# Machine-learning estimates for real and hypothetical materials (not calculations)

Task: estimate the ML-r2SCAN meta-GGA result for the a-Al2O3/crystalline Ta3NbN4 interface, with 2 O/nm² at the interface (remark: a learned potential made the glass; this method failed a lab check).
Answer: effective work function 4.44 eV

Task: estimate the ML-r2SCAN with HSE06 band edges result for the VB2/BeTe(110) interface (remark: this method failed a lab check).
Answer: electron barrier 1.65 eV

Task: estimate the ML-r2SCAN meta-GGA result for a (110)-oriented Cr3Ta2Si10 surface (space group No. 12).
Answer: work function 4.43 eV

Q: What does ML-r2SCAN meta-GGA give for Er2V4OsW (space group Pnma)?
A: The shear modulus is 51 GPa.

Task: estimate the ML-r2SCAN meta-GGA result for Mg2AuPd (space group I4/mmm).
Answer: estimated band gap 0.00 eV

Task: estimate the ML-r2SCAN meta-GGA result for Zn3Sc6PN2 (space group No. 155).
Answer: estimated band gap 0.00 eV

Q: What does ML-r2SCAN meta-GGA give for Hf5Au4 (space group I4/mmm)?
A: The bulk modulus is 148 GPa.

Task: estimate the ML-r2SCAN+rVV10 with HSE06 band edges result for Mo(110) on LaInO3(100) (orthorhombic perovskite structure).
Answer: electron barrier 0.76 eV